Estimates for ideal, clean interfaces

| Crystal | Functional | Remark | Work of separation [J m-2] |
|---|---|---|---|
| film of Os(0001) on rhenium diboride-type ReB₂(101̄0) | ML-predicted r2SCAN+rVV10 | this method has passed no lab check, and failed one on pairs that react | 5.23 |
| MnAl(001) [P4/mmm]/PtS(110) [P4₂/mmc] interface | ML-predicted r2SCAN+rVV10 | this method failed a lab check: work of separation | 3.07 |
| PrPt₂(100) [Fd3̄m]/Bi₂SiO₅(110) [Cmc2₁] interface | ML-predicted r2SCAN+rVV10 | this method failed a lab check: work of separation | 2.67 |
| Pm-3m HfRu(111) on P6/mmm VB2(10-12) | ML-predicted r2SCAN+rVV10 | - | 4.45 |